Bi2Te2S(0001)/Al4C3(0001) / ML-r2SCAN+rVV10 with HSE06 band edges / valence band discontinuity ΔE_v (positive if higher in Bi2Te2S): -0.49 eV
Se(10-10)/SrNb2O6(010) / ML-r2SCAN+rVV10 with HSE06 band edges / valence band discontinuity ΔE_v (positive if higher in Se): 2.27 eV
AgAlTe2(110)/Ba2PdF6(100) / ML-r2SCAN+rVV10 with HSE06 band edges / valence band discontinuity ΔE_v (positive if higher in AgAlTe2): 2.73 eV
SrTiO3(110)/Na2PtO2(001) / ML-r2SCAN+rVV10 with HSE06 band edges / valence band discontinuity ΔE_v (positive if higher in SrTiO3): -2.31 eV
LuTaO4(11-1)/CaGeN2(110) / ML-r2SCAN+rVV10 with HSE06 band edges / valence band discontinuity ΔE_v (positive if higher in LuTaO4): -1.95 eV
Cs2ZrCl6(111)/AlAs(110) / ML-r2SCAN+rVV10 with HSE06 band edges / valence band discontinuity ΔE_v (positive if higher in Cs2ZrCl6): -2.56 eV
Fm-3m Ar(100) on Cmce KO(111) / ML-r2SCAN+rVV10 with HSE06 band edges / valence band discontinuity ΔE_v (positive if higher in Ar): -7.08 eV
KHoS2(10-14)/V2MoO8(010), fit 2 / ML-r2SCAN+rVV10 with HSE06 band edges (remark: 4f levels left out) / valence band discontinuity ΔE_v (positive if higher in KHoS2): 1.31 eV
Ga2AsP(100) [zincblende (110)]/tetragonal GeO2(100) / ML-r2SCAN+rVV10 with HSE06 band edges / valence band discontinuity ΔE_v (positive if higher in Ga2AsP): 3.29 eV
InGaN2(100) [wurtzite (11-20)]/BiScO3(010) / ML-r2SCAN+rVV10 with HSE06 band edges / valence band discontinuity ΔE_v (positive if higher in InGaN2): 1.00 eV
MgS(100)/SiSe2(010) / ML-r2SCAN+rVV10 with HSE06 band edges / valence band discontinuity ΔE_v (positive if higher in MgS): 0.64 eV
ZnCr2O4(111)/BaMg2As2(0001) / ML-r2SCAN+rVV10 with HSE06 band edges / valence band discontinuity ΔE_v (positive if higher in ZnCr2O4): -2.05 eV
LiZnN(110)/InSb(110) / ML-r2SCAN+rVV10 with HSE06 band edges / valence band discontinuity ΔE_v (positive if higher in LiZnN): -0.78 eV
YCuO2(10-10)/Ca2Al2O5(010) / ML-r2SCAN+rVV10 with HSE06 band edges / valence band discontinuity ΔE_v (positive if higher in YCuO2): 1.22 eV
IrSb3(110)/InI(111) / ML-r2SCAN+rVV10 with HSE06 band edges / valence band discontinuity ΔE_v (positive if higher in IrSb3): 0.64 eV
Ca2AsI(10-14)/CaAl4O7(11-1) / ML-r2SCAN+rVV10 with HSE06 band edges / valence band discontinuity ΔE_v (positive if higher in Ca2AsI): 3.23 eV
FeAs2(010)/RbPrSe2(10-14), fit 2 / ML-r2SCAN+rVV10 with HSE06 band edges (remark: 4f levels left out) / valence band discontinuity ΔE_v (positive if higher in FeAs2): 0.24 eV
ZnSiAs2(110)/Nd2O2Se(01-11), fit 3 / ML-r2SCAN+rVV10 with HSE06 band edges (remark: 4f levels left out) / valence band discontinuity ΔE_v (positive if higher in ZnSiAs2): 1.00 eV
ZnGa2O4(100)/Si(110), fit 3 / ML-r2SCAN+rVV10 with HSE06 band edges / valence band discontinuity ΔE_v (positive if higher in ZnGa2O4): -3.41 eV
Ia-3 Gd2O3(110) on R3m ZrCl2(0001) / ML-r2SCAN+rVV10 with HSE06 band edges (remark: 4f levels left out) / valence band discontinuity ΔE_v (positive if higher in Gd2O3): -1.30 eV
GaSb(100)/AlP(100) / ML-r2SCAN+rVV10 with HSE06 band edges / valence band discontinuity ΔE_v (positive if higher in GaSb): 1.61 eV
rhombohedral BaTiO3(11-20)/LiCl(100) / ML-r2SCAN+rVV10 with HSE06 band edges / valence band discontinuity ΔE_v (positive if higher in BaTiO3): 0.16 eV
Fd-3m Si(100) on P-4m2 InGaP2(112) [zincblende (110)] / ML-r2SCAN+rVV10 with HSE06 band edges / valence band discontinuity ΔE_v (positive if higher in Si): 0.27 eV
CuInO2(11-20)/ZnF2(101), fit 3 / ML-r2SCAN+rVV10 with HSE06 band edges / valence band discontinuity ΔE_v (positive if higher in CuInO2): 3.70 eV